ML estimates for real and hypothetical materials (not simulated directly).

[ML-r²SCAN] ordered In₀.₁₂₅Al₀.₁₂₅Ga₀.₇₅ (#223): cell volume per atom = 19.6 Å3/atom
[ML-r²SCAN] Pb₂VN₈Se₂Cl (#4): cell volume per atom = 17.1 Å3/atom
[ML-r²SCAN] ZnSr₂Si₂ (#12): cell volume per atom = 25.0 Å3/atom
[ML-r²SCAN] Nd₅Ge₃C (#12): cell volume per atom = 26.0 Å3/atom
[ML-r²SCAN+U] Cr₂MnBiO₈ (#65): cell volume per atom = 10.4 Å3/atom
[ML-r²SCAN+rVV10] RbP₄O₆Br (#191): cell volume per atom = 17.1 Å3/atom
[ML-r²SCAN] Cr₄V₃Sc (#123): cell volume per atom = 14.2 Å3/atom
[ML-r²SCAN+rVV10] Ru2As2Se (C2/m): cell volume per atom = 16.9 Å3/atom
[ML-r²SCAN+rVV10] ScNb8Bi (Cmmm): cell volume per atom = 19.2 Å3/atom
[ML-r²SCAN] Y₂Rb₂S₃ (#166): cell volume per atom = 32.1 Å3/atom
[ML-r²SCAN+rVV10] C₂₆H₃₀Cl₂F₂N₄O₂Ta (#2): cell volume per atom = 9.50 Å3/atom
[ML-HSE06+D3] Pm2Ho2Se (R-3m): cell volume per atom = 28.4 Å3/atom